ML-r²SCAN+rVV10 with HSE06 band edges predicts that P42/mnm TaO2(100) on Pna21 ZnGeN2(100) (remark: this method failed a lab check) has a p-SBH of 2.43 eV.
ML-r²SCAN+rVV10 with HSE06 band edges predicts that Si2CN4(100) contacted by TaSi2(10-11) (remark: this method failed a lab check) has a p-SBH of 2.66 eV.
ML-r²SCAN+rVV10 with HSE06 band edges gives Er2O2Se(01-11) contacted by Ir3Si(001) (remark: this method failed a lab check; 4f levels left out) a p-SBH of 1.35 eV.
ML-r²SCAN+rVV10 with HSE06 band edges gives BPO4(100) contacted by AuSn(0001) (remark: this method failed a lab check) a p-SBH of 7.38 eV.